"aluminium orthovanadate","ML-estimated thermal conductivity","7.4 W/mK"
The standard ML-estimated melting temperature of YGe2 [P63/mmc] is 1181 K.